# A fitted model's guesses (not first-principles results)

Zn2TeS [I-42d, no. 122], interstitial Zn, in the growth that favours it most / ML-r2SCAN with HSE06 band edges (remark: further charges may be stable) / defect formation energy E^f for a mid-gap Fermi level 2.29 eV
bismuth selenide [Pnma, no. 62], interstitial Se, in the growth that favours it most / ML-r2SCAN+rVV10 with HSE06 band edges (remark: further charges may be stable) / defect formation energy E^f for a mid-gap Fermi level 1.12 eV
Li4Ca4As3P [P-62m], As vacancy, in the growth that favours it most / ML-r2SCAN with HSE06 band edges (remark: further charges may be stable) / defect formation energy E^f for a mid-gap Fermi level 0.51 eV
InZn2AgTe4 [I-42m, no. 121], In-site Sn, in the growth that favours it most / ML-r2SCAN+rVV10 with HSE06 band edges (remark: further charges may be stable) / defect formation energy E^f for a mid-gap Fermi level 0.61 eV
LuGa3Sb4 [P-43m, no. 215], Lu-on-Ga antisite defect, in the growth that favours it most / ML-r2SCAN+rVV10 with HSE06 band edges (remark: further charges may be stable) / defect formation energy E^f for a mid-gap Fermi level 1.61 eV
Co3Sn2Bi2BO13 [P-1], Bi on Sn's site, in the growth that favours it most / ML-r2SCAN with HSE06 band edges (remark: further charges may be stable) / defect formation energy E^f for a mid-gap Fermi level 1.26 eV
SrGaTaO5 [C2/c], Mn on Ga's site, in the growth that favours it most / ML-r2SCAN with HSE06 band edges (remark: further charges may be stable) / defect formation energy E^f for a mid-gap Fermi level 0.47 eV
strontium tungstate [I41/a, no. 88], O vacancy defect, in the growth that favours it most / ML-r2SCAN with HSE06 band edges (remark: further charges may be stable) / defect formation energy E^f for a mid-gap Fermi level 1.46 eV
Ga2Zn3CdAg2S8 [P1, no. 1], S-site F, in the growth that favours it most / ML-r2SCAN with HSE06 band edges (remark: further charges may be stable) / defect formation energy E^f for a mid-gap Fermi level 1.21 eV
RuMg2O4 [P4122, no. 91], Ru-on-Mg antisite defect, in the growth that favours it most / ML-r2SCAN with HSE06 band edges (remark: further charges may be stable) / defect formation energy E^f for a mid-gap Fermi level 0.77 eV
In3ScO6 [Ia-3, no. 206], O-site N, in the growth that favours it most / ML-r2SCAN with HSE06 band edges (remark: further charges may be stable) / defect formation energy E^f for a mid-gap Fermi level 2.94 eV
Sr3BO3Sb [P63/mmc, no. 194], Sb-on-O antisite defect, in the growth that favours it most / ML-r2SCAN with HSE06 band edges (remark: further charges may be stable) / defect formation energy E^f for a mid-gap Fermi level 3.02 eV